These calculated values have been blurred a little, so none is exact

According to approximate DFT-HSE06, La on Hf's site next to Y on Hf's site in HfZrO4 in Pc (an ordered alloy) (remark: the host may rearrange around La_Hf–Y_Hf(+2); the host may rearrange around La_Hf(+1); the host may rearrange around Y_Hf(+1)) has a pair binding energy for La_Hf• + Y_Hf• ⇌ (La_Hf-Y_Hf)•• (isolated defects minus complex) of 0.55 eV.

At the approximate DFT-r2SCAN level, Au diffusing interstitially in ordered zincblende Si0.5Ge0.5 in #216 (singly negative) shows a migration barrier in all three dimensions of 0.67 eV.

At the approximate DFT-HSE06 level, a complex of H at an interstitial site and a Mg dopant on a Si site in beta-trisilicon tetranitride in #176 shows a pair binding energy for Mg_Si′ + H_i• ⇌ (Mg_Si-H_i)× (isolated defects minus complex) of 1.23 eV.

At the approximate DFT-r2SCAN level, Cl migration by the vacancy mechanism in GeO2 in P3121 (α-quartz, on O's site, paired with a vacancy of O, charge +1) shows an energy barrier for migration along [0 0 1] of 3.02 eV.

At the approximate DFT-HSE06 level, the Ge–vacancy pair in diamond (carbon) shows a (-1/-2) charge transition level above the VBM of 3.15 eV.

According to approximate DFT-HSE06, F on S's site next to W on Mo's site in 2H-MoS2 in P63/mmc has a (0/-1) charge transition level below the CBM of 0.35 eV.

At the approximate DFT-HSE06 level, a complex of a Mg dopant on a Hf site and a Mg dopant on a Hf site in o-hafnium dioxide in #29 (remark: the host may rearrange around Mg_Hf–Mg_Hf(0); the host may rearrange around Mg_Hf(0)) shows a pair binding energy for Mg_Hf× + Mg_Hf× ⇌ (Mg_Hf-Mg_Hf)× (isolated defects minus complex) of 1.15 eV.

At the approximate DFT-HSE06 level, a complex of a substitutional P impurity and a substitutional Ge impurity in elemental silicon-I shows a pair binding energy for neutral defects (isolated defects minus complex) of -0.37 eV.

At the approximate DFT-HSE06 level, a complex of a vacancy on the In sublattice and a Be dopant on an In site in zincblende indium monophosphide in #216 (remark: Be_In–v_In(0) can rearrange into a lower defect; the host may rearrange around Be_In–v_In(0); Be_In–v_In can rearrange into a lower defect; v_In(0) can rearrange into a lower defect; the host may rearrange around v_In(0); v_In can rearrange into a lower defect) shows a pair binding energy for Fermi energy at the valence band edge (isolated defects minus complex) of 1.84 eV.

At the approximate DFT-HSE06 level, a complex of interstitial O and a Hf dopant on an In site in indium gallium zinc oxide (InGaZnO4) in #10 (an ordered alloy) shows a pair binding energy for neutral defects (isolated defects minus complex) of 0.58 eV.

At the approximate DFT-HSE06 level, a vacancy of Sr next to a vacancy of Sr in tetragonal SrTiO3 in I4/mcm (remark: sensitive to the host's soft mode; the perfect host can distort, which the reference lacks; v_Sr–v_Sr(-4) may not be converged) shows a pair binding energy for Fermi energy at the conduction band edge (isolated defects minus complex) of -0.34 eV.

According to approximate DFT-HSE06, a complex of H at an interstitial site and a F dopant on an O site in cubic scandium(III) oxide has a pair binding energy for F_O′ + H_i′ ⇌ (F_O-H_i)′′ (isolated defects minus complex) of -0.21 eV.

According to approximate DFT-r2SCAN, diffusion of Co-site W via Co vacancies in hcp cobalt metal in #194 has a migration barrier in all three dimensions of 0.95 eV.

At the approximate DFT-HSE06 level, a complex of a F dopant on an O site and an Al dopant on a Zr site in monoclinic zirconium oxide shows a pair binding energy for neutral defects (isolated defects minus complex) of 4.1 eV.

At the approximate DFT-HSE06 level, a complex of a Na dopant on a Zn site and an Al dopant on a Zn site in zincblende zinc(II) sulfide shows a pair binding energy for Al_Zn• + Na_Zn′ ⇌ (Al_Zn-Na_Zn)× (isolated defects minus complex) of 1.04 eV.

At the approximate DFT-HSE06 level, Te on As's site next to Zn on Ga's site in zinc-blende GaAs in F-43m shows a pair binding energy for Te_As• + Zn_Ga′ ⇌ (Te_As-Zn_Ga)× (isolated defects minus complex) of 0.67 eV.